# Approximate values from a learned model (not calculations)

ML-r2SCAN+rVV10 run on orthorhombic Bi1 Se3 [Cmcm] finished: interband ε_2 at 1.5 eV = 14.2
ML-DFT (r2SCAN) run on Hf3Cu4Zn2 [P-3m1] finished: interband ε_2 at 1.5 eV = 25.3